Approximate values from a learned model for possibly hypothetical materials

Crystal  Space group  Theory  Highest plasma frequency [eV]
Hf3In2Pt  P21/m  ML-DFT-r2SCAN  3.43
monoclinic Zr7Zn3  C2/m  ML-DFT-r2SCAN  2.59
tetragonal Fe2Ge8IrRh3W6  P-4m2  ML-DFT-r2SCAN  2.30
orthorhombic YZr2Ni  Immm  ML-DFT-r2SCAN  4.28
rhombohedral Ba6La  R-3m  ML-DFT-r2SCAN  1.82
ZrScTa4Al3C3  Pc  ML-DFT-r2SCAN  3.23
rhombohedral Sr3Al10Cu9Si  R-3  ML-DFT-r2SCAN  3.92
orthorhombic RuRh4Pt  Cmmm  ML-DFT-r2SCAN  7.69